Au8Ir5Ni15Sc12 (I4/mmm) / ML-r²SCAN / bulk modulus: 157 GPa
ordered In0.25Ga0.75P (P-43m), Mg at the Ga position (Mg_Ga) / ML-r2SCAN with HSE06 band edges (remark: further charges may be stable) / transition level above valence band (0/-1): 0.05 eV
Cd2ZnSc2Y4Te12 (Cm) / ML-HSE06 / predicted band gap: 1.17 eV
RuMgO4 (P21/c), vacancy-mediated Mg self-diffusion, ion charge: 3, path: the easiest / ML-r2SCAN on a learned potential's paths / migration barrier: 1.47 eV
Ga4GeAs2Se (I-42m), (102) surface / ML-r2SCAN+rVV10 / ionization potential: 5.16 eV
(010) Sc3Ge6SbTe12 surface (P-1) / ML-r²SCAN / ionization potential: 4.94 eV
Ru4V3Nb (P4/mmm) / ML-r²SCAN / plasma frequency: 4.39 eV
ZnSe/Cd0.8125Mg0.1875Se on ZnSe(001) / ML-HSE06 with spin–orbit coupling (remark: this method failed a lab check) / hole barrier from the first layer into the second: -0.08 eV
ordered Zr1.5Ti1.5TcBi7 (Pmmm) / ML-r²SCAN / shear modulus: 33.1 GPa
HfSiO4 (100)/Ag2SiS3 (10-1) heterointerface / ML-r2SCAN+rVV10 with HSE06 band edges / valence offset (film less substrate): -3.26 eV
Pt9WBr2 (P4/mmm) / ML-r²SCAN / plasma frequency: 2.87 eV
Sb15Ir2Pd3Au20 (P4/mmm) / ML-r2SCAN+rVV10 / predicted band gap: 0.00 eV
Zn2NdGe2 (I4/mmm) / ML-r²SCAN / plasma frequency: 5.44 eV
ErSi on 3C-SiC(110) / ML-r2SCAN with HSE06 band edges (remark: this method failed a lab check; 4f levels left out) / electron barrier: 0.67 eV
LaSe (100) grown on CuSbS2 (001) / ML-r2SCAN+rVV10 (remark: this method failed a lab check) / work of separation: 1.51 J/m²
Hg0.4375Zn0.5625Te/Hg0.5625Mg0.4375Te on CdTe(001) / ML-HSE06 with spin–orbit coupling (remark: this method failed a lab check) / electron barrier from the first layer into the second: 0.06 eV